Tl/AlGaN2(000-1) stack
functional: ML-DFT (r2SCAN)
areal energy density of the interface: 2.1 J/m²

Co2Si/H-terminated diamond(001) stack
functional: ML-DFT (r2SCAN)
areal energy density of the interface: 2.4 J/m²

Fe5Si3/Ge(111) stack
functional: ML-DFT (r2SCAN)
areal energy density of the interface: 1.6 J/m²

Rh2Ge/Si(001) stack, with As segregation
functional: ML-DFT (r2SCAN)
areal energy density of the interface: -0.4 J/m²